According to ML-r2SCAN, Ta2V12W4Au9C9 (space group Imm2, #44) has a minimum unscreened plasma frequency of 1.88 eV.

At the ML-r2SCAN level, Li2Ti4Sb4ON (space group P2/m) shows a ρ of 5.35 g/cm³.